According to ML-r²SCAN, Bi(SnO3)Cl [Pnma] (remark: without LO-TO splitting) has an ω$_{max}$(Γ) of 710 1/cm. According to ML-r²SCANh, BaBiGaTiO6 [F-43m] (remark: without LO-TO splitting) has an ω$_{max}$(Γ) of 754 1/cm. According to ML-r²SCAN, triclinic Zr$_{2}$Ge$_{2}$Te$_{3}$Mo$_{6}$ [P1, triclinic] (remark: without LO-TO splitting) has an ω$_{max}$(Γ) of 304 1/cm. According to ML-r²SCAN, orthorhombic Bi$_{2}$SrS$_{6}$ [Ama2, orthorhombic] (remark: without LO-TO splitting) has an ω$_{max}$(Γ) of 420 1/cm.